Crystal & Space group & Case & Method & Remark & Result \\
\hline
monoclinic Sr2CaYTe4 & P2/m & - & ML-r2SCAN+rVV10 & - & formation energy -1.86 eV atom⁻¹ \\
triclinic AgPdSe(PSe4) & P-1 & - & ML-r2SCAN & without LO-TO splitting & ω_max(Γ) 449 cm-1 \\
NbFeIr & P-4m2 & - & ML-r2SCAN & - & Drude plasma energy ħΩ_p 3.71 eV \\
monoclinic MnCu5 & C2/m & - & ML-r2SCAN & - & Drude plasma energy ħΩ_p 6.22 eV \\
SrF2(110)/rhombohedral GeTe(11-20) stack & - & - & ML-r2SCAN+rVV10 with HSE06 band edges & - & valence band discontinuity ΔEv (positive if higher in SrF2) -4.84 eV \\
film of ReTa on amorphous ZrO2 & - & - & ML-r2SCAN & a learned potential made the glass; this method failed a lab check & eWF 3.98 eV \\
Cmcm ZrSi2(010) on I41/a BaAu2O4(110) & - & - & ML-r2SCAN+rVV10 with HSE06 band edges & this method failed a lab check & electron injection barrier 1.05 eV \\
Sr5Ge3/GaN(000-1) interface & - & - & ML-r2SCAN with HSE06 band edges & this method failed a lab check & electron injection barrier 1.72 eV \\
Sr0.5Ca0.5SnO3/SrHfO3 on SrHfO3(001) & - & - & an ML model of a dielectric-dependent hybrid+SOC & this method failed a lab check & conduction band discontinuity ΔEc (positive if higher in SrHfO3) 2.31 eV \\
RhCuN & P4/mmm & - & ML-r2SCAN+rVV10 & - & shear modulus 61 GPa \\
double-layer ThTeS & - & - & ML-r2SCAN+rVV10 & this method failed a lab check & separation work 0.308 J m-2 \\
hexagonal Sc2BAs3O12 & P63/m & - & ML-r2SCAN and HSE06 & - & optical dielectric constant 2.84 \\
W(110) coating on rock salt-structured TaN(110) & - & - & ML-r2SCAN+rVV10 & this method failed a lab check & work of interfacial separation per unit area 4.81 J m-2 \\
cubic Ba2ScNbO6 & Fm-3m & Ba-on-Sc antisite, at the allowed chemical potentials that minimize its formation energy & ML-r2SCAN with HSE06 band edges & further charges may be stable & energy of defect formation with the Fermi level at the gap centre 3.40 eV \\
amorphous Hf43Ti27La22Al8 oxide & - & - & ML-r2SCAN+rVV10 & a learned potential made the glass & density 6.87 g/cm3 \\
film of Al3Ba on amorphous HfO2 & - & - & ML-r2SCAN & a learned potential made the glass; this method failed a lab check & eWF 3.29 eV \\
orthorhombic CaPb2PtO6(151) surface & Cmmm & - & ML-r2SCAN & - & electron work function 5.04 eV \\
monoclinic MgNiGa4O8 & C2/m & at 300 kelvin & ML-r2SCAN+U & - & kL (no isotope scattering) 28.7 W/(m K) \\
trigonal Sc3Ni2GeTe5 & P3m1 & neutral vacant Ge site, Ge-rich conditions & ML-r2SCAN & - & formation energy 0.32 eV \\
BiOCl(001)/TbHg(110) stack, lattice match 3 & - & - & ML-r2SCAN+rVV10 & this method failed a lab check & interface separation energy 0.93 J m-2 \\
SiO2/HfO2 (amorphous, oxide dipole layer with Nd/Te = 75/25) & - & - & ML-r2SCAN & a learned potential made the glass; this method failed a lab check; the HfO2 is largely crystalline & ΔVth -0.552 V \\
double-layer Au2As4S3Cl2 & - & - & ML-r2SCAN+rVV10 & this method failed a lab check & separation work 0.314 J m-2 \\
tetragonal Ag4O(WO4) & I-4 & - & ML-HSE06 & - & predicted electronic band gap 2.02 eV \\
hexagonal VGa2Ti2S6 & P63/mmc & - & ML-HSE06 & - & predicted electronic band gap 0.03 eV \\
orthorhombic Co2HfSnO6 & Pba2 & - & ML-HSE06 & - & predicted electronic band gap 3.02 eV \\
tetragonal SiO2 & P42/mnm & F in an interstitial position & an ML model of the study of a defect (r2SCAN, against HSE06's band edges, with one trapped carrier's self-interaction removed) & further charges may be stable & defect formation enthalpy at mid-gap EF under the growth conditions most favourable to the defect 5.80 eV \\
orthorhombic K2Pb2Te3(001) surface & Pnma & - & ML-r2SCAN+rVV10 & - & surface formation energy 0.29 J m-2 \\
P-3m1 Pr2O2Se(01-11) on F-43m InP(100), fit 2 & - & - & ML-r2SCAN+rVV10 & this method failed a lab check & interface separation energy 0.85 J m-2 \\
β-(AlxGa1−x)2O3 (x = 0.125)–β-Al1.25In0.25Ga0.5O3 heterointerface, (−201) orientation, at the in-plane lattice constant of β-Al0.5In0.25Ga1.25O3 & - & - & an ML model of a dielectric-dependent hybrid+SOC & this method failed a lab check & valence band discontinuity ΔEv (positive if higher in β-Al0.25Ga1.75O3) 0.13 eV \\
C2/m CuAl(11-2) on P21/c HfO2(10-1), fit 2 & - & - & ML-r2SCAN+rVV10 with HSE06 band edges & this method failed a lab check & electron injection barrier 1.46 eV \\
orthorhombic Ta3Co4Ge2Si2 & Immm & - & ML-r2SCAN, quasi-harmonic to first order & - & mean linear thermal expansion coefficient at 300 K from r2SCAN 7.4 ×10⁻⁶ K⁻¹ \\
a-B-Mg-P-O (cation ratio B:Mg:P = 74:17:9) & - & - & ML-r2SCAN with HSE06's shift & a learned potential made the glass; this method failed a lab check & predicted optical gap E_opt from Tauc extrapolation 7.46 eV \\